W60Si33Mg7 metallic glass by ML-r2SCAN (remark: a learned potential made the glass; the modulus is about 15% above a fully relaxed glass's) => Young modulus 206 GPa
(100) monoclinic Al5Zn4Mg6Na5S20 surface (#8) by ML-r2SCAN => E_surf 0.53 J m⁻²
Rb2CaH4 (I4/mmm) by ML-r2SCAN => effective mass of holes 2.57 m_e
RaCaO2 (Pnma) by ML-r2SCAN => estimated band gap E_g 3.13 eV
AgCIrO3F3 in bilayer form by ML-r²SCAN+rVV10 (remark: this method failed a lab check) => interfacial work of separation 0.302 J m⁻²
orthorhombic Sn3Hf3Te2Se2S8 (#65) by ML-HSE06+D3 => estimated band gap E_g 0.44 eV
(411) cubic magnesium scandium nitride Mg3ScN3 surface (#214), from the bulk band edges by ML-HSE06 => ionisation energy 4.26 eV
Sc5Si3 on a c-BN(001) substrate by ML-r²SCAN with HSE06 band edges (remark: this method failed a lab check) => Schottky barrier height for electrons 3.20 eV
YxBi1−xInO3 (x = 0.5)/KTaO3 heterostructure, strained to SrTiO3 (001) by an ML model of a dielectric-dependent hybrid with spin–orbit coupling (remark: this method failed a lab check) => E_v(Y0.5Bi0.5InO3) - E_v(KTaO3) 1.08 eV
a-ZrO2/crystalline AlC interface, interfacial oxygen 7 nm⁻² by ML-r2SCAN (remark: a learned potential made the glass) => rigid work of separation 3.37 J m⁻²
(110) tetragonal nickel mercury telluride NiHgTe2 surface (#122) by ML-r2SCAN => ionisation energy 4.97 eV
4H-SiC with an a-As0.6Ga0.4O2.1 overlayer by ML-r²SCAN with hybrid band edges (remark: a learned potential made the glass; this method failed a lab check) => E_c(As0.6Ga0.4O2.1) - E_c(4H-SiC) 0.06 eV
orthorhombic Si5SnGe2 (#51) by ML-HSE06 => ε_inf 12.8
Zr52Y27Hf21 metallic glass by ML-r2SCAN (remark: a learned potential made the glass) => mass density 7.16 g/cm3
Ca2N on a F-terminated diamond(110) substrate by ML-r²SCAN with HSE06 band edges (remark: this method failed a lab check) => Schottky barrier height for electrons 0.97 eV
a-As50Ga50 by ML-r²SCAN+D3 (remark: a learned potential made the glass) => estimated bandgap energy with band tails omitted 1.68 eV
tetragonal sodium rhodium gold fluoride Na4RhAuF8 (#125) by ML-r2SCAN => electron band mass 1.98 m_e
orthorhombic scandium tantalum oxide ScTaO4 (#30), Ti replacing Ta by ML-HSE06 (remark: further charges may be stable) => (−/0) thermodynamic transition level above the valence band edge 1.02 eV
a-Al0.47Si0.38Ta0.15O1.431N0.273 by an ML model of a learned potential => mass density 3.61 g/cm3
a-Ga13S35Se30Te22 by ML-r²SCAN with HSE06's shift (remark: a learned potential made the glass; this method failed a lab check) => estimated E_Tauc 0.91 eV
monoclinic rubidium mercury fluoride RbHgF2 (#6) by ML-r2SCAN => ε_inf 2.80
trigonal Zr-Co-Au compound Zr3Co8Au (#156) by ML-r2SCAN => Drude plasma energy ħΩ_p 2.40 eV
amorphous 86.2SrO–11.3HfO2–2.6Sc2O3 (mol%) by ML-r2SCAN (remark: a learned potential made the glass) => static dielectric constant ε_0 14.3
Fd-3m YRh2(100)/P42/mnm CrO2(100) interface by ML-r²SCAN+rVV10 (remark: this method failed a lab check) => separation work 3.99 J m⁻²